ML estimates for real and hypothetical materials (not calculations):

[ML-r2SCAN meta-GGA] NaErSnO4 (space group Pnma, No. 62): lattice vibrational free energy at 50 K = 60 meV/atom
[ML-r2SCAN+rVV10] Si-Ga-Sn-O glass (cation ratio Si:Ga:Sn = 43:38:19) (remark: a learned potential made the glass): mean bond length = 1.82 Å
[ML-r2SCAN meta-GGA] Al6BiPd8Pt4 (space group Pm-3m, No. 221) (remark: probably metallic, and in good metals electrons carry most of the heat): amorphous limit of the lattice thermal conductivity = 0.77 W/(m K)
[ML-r2SCAN+rVV10] germanium-arsenic-selenium glass (25 at.% Ge, 21 at.% As and 54 at.% Se) (remark: a learned potential made the glass): mean bond length = 2.41 Å
[ML-r2SCAN meta-GGA] Mo3C2 (space group Pnnm, No. 58): mean acoustic wave velocity = 4.7 km s⁻¹
[ML-r2SCAN and PBEsol+U] Li2MnSiS4 (space group I-42m, No. 121): below-bandgap Fresnel reflectance = 0.14
[ML-r2SCAN meta-GGA] Co2Rh2Pt7 (space group P-1): DOS at E_F with SOC = 1.0 per eV per atom
[ML-r2SCAN meta-GGA] RhAg2Pt (space group I4/mmm, No. 139): interband part of Im ε(ω) at a photon energy of 1.25 eV = 37